Properties predicted by machine learning for possibly hypothetical materials.

Compound; Symmetry; System; Theory; Remark; Acceptor ionization energy (0/1-) [eV]
La3CuSiSe7; P63; P on Se's site; ML-DD-RSH-CAM; further charges may be stable; 0.89
Sr5Pd2O9; P321, no. 150; Na-on-Sr substitution; ML-r²SCAN with HSE06 band edges; further charges may be stable; 0.83
cubic LiRhO2; -; Cl-on-O substitution; ML-DD-RSH-CAM; further charges may be stable; 3.42
C6H4CsClO3; P21/c, no. 14; Cl vacancy defect; ML-r²SCAN+rVV10 with HSE06 band edges; further charges may be stable; 3.49
BaGeO3; Pnma, no. 62; Al-on-Ge substitution; ML-r²SCAN with HSE06 band edges; further charges may be stable; 1.52
NbOF3; Cmcm, no. 63; S-on-F substitution; ML-r²SCAN+rVV10 with HSE06 band edges; further charges may be stable; 3.28
CaSiN2; Pbca; Li on Ca's site; ML-r²SCAN with HSE06 band edges; further charges may be stable; 0.59
B25C6N25; Imm2, no. 44; Si-on-C substitution; ML-r²SCAN with HSE06 band edges; further charges may be stable; 3.20
C12H10MgO5S; C2/c, no. 15; F-on-O substitution; ML-hybrid DFT (HSE06); further charges may be stable; 3.44
LiPSe2; Cc, no. 9; Co-on-Li substitution; ML-r²SCAN+rVV10 with HSE06 band edges; further charges may be stable; 1.61
Bi6HfO8(PO4)2; C2; Co on Bi's site; ML-r²SCAN with HSE06 band edges; further charges may be stable; 1.82
kesterite Ag2ZnSnS4; -; Sb-on-Sn substitution; ML-r²SCAN with HSE06 band edges; further charges may be stable; 1.49